{"formula": "Bi2NaScSe5", "sg": "Cmc21", "xc": "ML-r2SCAN + spin-orbit coupling", "valence spin splitting [meV]": 6.8}
{"formula": "Pt6InBi", "sg": "Pmm2", "xc": "ML-DFT-r2SCAN", "least unscreened plasma energy over polarisations [eV]": 2.8}
{"formula": "aluminum arsenide (110)/rubidium chloride (100) interface, fit 2", "xc": "ML-r2SCAN+rVV10 with HSE06 band edges", "conduction offset (film less substrate) [eV]": -1.5}
{"formula": "CuMg2F6", "sg": "P2_1/c", "xc": "ML-DFT-r2SCAN", "net magnetic moment [μB/atom]": 0.09}
{"formula": "U2Ru12In7", "sg": "P-6", "xc": "ML-DFT-r2SCAN", "lead of parallel spins over the best other order [meV per magnetic atom]": -1}
{"formula": "Ba2Y4CoSn5Pt2", "sg": "C2/c", "xc": "ML-DFT-r2SCAN", "magnetisation [T]": 0.01}
{"formula": "RhNiZn2", "sg": "Fm-3m", "xc": "ML-DFT-r2SCAN", "elastic constant (C12) [GPa]": 157}
{"formula": "LaMgGaTe4", "sg": "I-4", "xc": "ML-r2SCAN+rVV10", "minimum lattice thermal conductivity [W/(m K)]": 0.38}
{"formula": "LiCrSiO4", "sg": "C222_1", "xc": "ML-r2SCAN+U+rVV10", "Young's modulus [GPa]": 219}
{"formula": "selenium (10-10)/cadmium titanate (0001) (R-3) interface, fit 2", "xc": "ML-r2SCAN+rVV10 with HSE06 band edges", "conduction offset (film less substrate) [eV]": -2.0}
{"formula": "YInGa2FeRe3Ag", "sg": "Pmn2_1", "xc": "ML-DFT-r2SCAN", "width of hyperbolic range [eV]": 0.00}
{"formula": "Sn3RhAg2", "sg": "Cmmm", "xc": "ML-DFT-r2SCAN", "width of hyperbolic range [eV]": 0.00}